Approximate values from a learned model for possibly hypothetical materials (not first-principles results).

LaGa2 on Si (111), with segregated Mo by ML-r2SCAN meta-GGA → interface energy 0.55 J/m²
Y2PdPt3Ga2 (P3m1) by ML-HSE06 hybrid DFT → estimated band gap 0.00 eV
Pt (Fm-3m, no. 225), isolated Mn impurity by ML-r2SCAN meta-GGA → heat of solution from its element -2.15 eV
WRh3 (Pm-3m) by ML-r2SCAN meta-GGA → plasma frequency 5.87 eV
Ag2PbCuTe3S (Cm, no. 8) by ML-r2SCAN+rVV10 → estimated band gap 0.00 eV
intermetallic V8Ni (I4/mmm, no. 139) by ML-r2SCAN, quasi-harmonic to first order → mean linear thermal expansion at 300 K by r2SCAN 7.9 10⁻⁶/K
Al (100)–single-layer PdSe2 interface by ML-r2SCAN+rVV10 → unrelaxed work of separation 3.68 J/m²
Ba3MoO6 (R-3) by ML-r2SCANh (remark: without LO-TO splitting) → highest zone-center phonon frequency 751 cm-1
a-Al0.57La0.29Si0.08Mg0.06O1.51 by ML-HSE06 hybrid DFT (remark: a learned potential made the glass) → estimated gap with tail states 5.31 eV
Mg3Pa4S2O18 (Pmc21, no. 26) by ML-r2SCAN meta-GGA → shear modulus 50 GPa
Ta2Ni on O-terminated diamond (001) by ML-r2SCAN meta-GGA → interface energy -3.64 J/m²
thallium chloride TlCl3 (Pnma, no. 62) by ML-r2SCAN+rVV10 → hole mass 3.14 m_e
In0.125Al0.5Ga0.375As–AlAs heterointerface on a (001) In0.25Ga0.75As substrate by ML-HSE06+SOC (remark: this method failed a lab check) → electron barrier from the first layer into the second -0.13 eV
amorphous Zr48Y47Pd5 oxide by ML-r2SCAN+rVV10 (remark: a learned potential made the glass) → formation energy -3.67 eV/atom
ZrSi2 (010) [Cmcm] on MnGa (001) [P4/mmm] by ML-r2SCAN+rVV10 (remark: this method failed a lab check) → work of separation 4.31 J/m²
Cr3Cu3Cl8F16 (Amm2, no. 38) by ML-PBEsol+U (remark: without LO-TO splitting) → highest zone-center phonon frequency 701 cm-1